Output of a DFT surrogate (not calculations)

According to ML-r²SCAN+rVV10 with HSE06 band edges, a film of hexagonal BaTiSi₃O₉ (0001) on tetragonal BaCu₂O₂ (100) has a valence band offset (BaTiSi₃O₉ relative to BaCu₂O₂) of -2.5 eV.
At the ML-r²SCAN+rVV10 with HSE06 band edges level, a film of cubic KBr (100) on tetragonal Ba₂ZrS₄ (001) shows a valence band offset (KBr relative to Ba₂ZrS₄) of -1.9 eV.